In place of calculations or measurements, all entries below give a machine-learned model's estimate of what the named method would yield. Some random noise has been added.

The ML-predicted HSE06 data give the pair binding energy (energy of the isolated neutral defects minus that of the neutral pair) for an added Ta atom on top of the layer in the first coordination shell of the Hf adatom in ML WS$_2$ as about 2.40 eV.
Q: What is the ML-predicted HSE06 binding energy Eb for neutral defects (isolated defects minus complex) for Mn in an interstitial position adjacent to Re on the W site in 2H-WSe2? A: 1.51 eV.
The value we adopt for the ML-predicted HSE06 binding energy of the complex (positive = bound) for neutral defects of the complex formed by hydrogen incorporated on the tellurium sublattice and an interstitial manganese atom in cadmium telluride is 1.6 eV.
The entry for the complex formed by a Sc-for-Al substitution and the S interstitial (Sc_Al–Sᵢ) in corundum (Al₂O₃) records the ML-predicted HSE06 binding energy (positive if they attract) (between neutral defects) as 1.40 eV.
With ML-predicted HSE06, the binding energy Eb (positive = bound) for neutral pair from neutral constituents for cadmium-site magnesium next to an interstitial oxygen atom in zinc-blende CdTe (F-43m, #216) is 1.0 eV.
Note that the ML-predicted HSE06 pairing energy (positive means attraction) for neutral pair from neutral constituents for Au on Al's site next to Br on As's site in zinc-blende AlAs (F-43m) is 2.9 eV.
The predicted binding energy (positive if they attract) (between neutral defects) for the gold-gold pair (Au_i–Au_i) in monoclinic gallium oxide, using ML-predicted HSE06, is 0.3 eV.
The value we adopt for the ML-predicted HSE06 complex binding energy (neutral pair from neutral constituents, positive = bound) of Re on Zn's site next to interstitial Hf in wurtzite ZnO (P63mc) is 1.02 eV.
The ML-predicted HSE06 prediction for the binding energy (positive if bound) for neutral defects of the Sc_i–Cd_Si pair in sinoite (Si2N2O) is about 6.5 eV.
The ML-predicted HSE06 number for the complex binding energy (positive if bound) for neutral pair from neutral constituents of interstitial Fe next to interstitial Na in zinc-blende GaSb (F-43m) is 1.1 eV.
The short answer is that the ML-predicted HSE06 neutral binding energy (referenced to the two isolated neutral defects, positive if pairing is favoured) for an adsorbed H atom and an extra Ag atom on the monolayer side by side in ML MoTe$_2$ is 1.2 eV.
For reference, the ML-predicted HSE06 E_bind (neutral defects, positive means attraction) for the Fe–Ru complex (Feᵢ–Ru(B)) in hexagonal boron nitride is 2.89 eV.
Here the binding energy of the complex (energy cost of separating the pair) for neutral defects for an interstitial manganese atom adjacent to a silicon atom occupying a selenium lattice site in zinc blende ZnSe is given by ML-predicted HSE06 as about 3.2 eV.
In the ML-predicted HSE06 description of the complex formed by an O monovacancy and N-site Ta in Si$_{2}$N$_{2}$O (Cmc2$_{1}$, no. 36), the association energy for neutral pair from neutral constituents (> 0 is attractive) is 1.03 eV.
What does ML-predicted HSE06 give for the binding energy (positive if they attract) (between neutral defects) of H on P's site next to interstitial Zn in zinc-blende GaP (F-43m)? 2.8 eV.
At the ML-predicted HSE06 level, the binding energy (positive if they attract) (between neutral defects) for Te replacing As complexed with Ti replacing Al in AlAs is about 0.7 eV.
Entry for interstitial gold neighboring a gold dopant on a zinc site in zinc blende ZnS: ML-predicted HSE06 binding energy (positive if they attract) (between neutral defects) = about 2.1 eV.
For a Ga–Ag defect pair (Ga_Ce–Ag_i) in fluorite CeO2, ML-predicted HSE06 gives the binding energy of the complex (energy released on pairing) for neutral defects as about 2.1 eV.
